Values estimated by a neural network for real and hypothetical materials (not simulated directly)

[ML-r2SCAN shifted to the HSE06 gap] Cs2NbAgB2S5 (space group Cmcm, orthorhombic): index of refraction along c at a wavelength of 589 nm = 2.6